Crystal, Space group, Method, Result
tetragonal Hf2 In2 Mo1 Ni1 Pd3 Ti1, "P4_2/nnm, No. 134", ML-r²SCAN, hydrostatic bulk modulus 159 GPa
Ba6RhAu2Y, R3, ML-r²SCAN, elastic constant (C13) 12 GPa
cubic Cl6 Fr2 Gd1 K1, "Fm-3m, No. 225", ML-r2SCAN+rVV10, distance to the next conduction band 0.01 eV
Rh6Zn5Si, Immm, ML-r²SCAN, reflectance (633 nm) 48.4 %
monoclinic Cr2 S6 Tl2 U1, "C2/m, No. 12", ML-HSE06, largest atomic moment 2.88 μB
C24H18N6O2, P-1, ML-r2SCAN+rVV10, distance to the next conduction band 0.08 eV
MgUTe4, P-1, ML-r2SCAN+rVV10, states at the Fermi level 0.276 per eV per atom
rhombohedral Ba3 La2 Os1, "R-3m, No. 166", ML-r²SCAN, absorption of a small sphere in water (700 to 1350 nm) 8.07 μm²/μm³